These calculated values have been blurred a little, so none is exact

approximate HSE06 gives a Ti_Hf substitution paired with a Hf vacancy in monoclinic HfO2 (remark: Ti_Hf–v_Hf(-4) may not be converged; some electrons of Ti_Hf–v_Hf(-5) may be the host's own; Ti_Hf–v_Hf(-5) may not be converged; Ti_Hf–v_Hf can rearrange into a lower defect) a transition level above valence band (-4/-5) of 5.4 eV.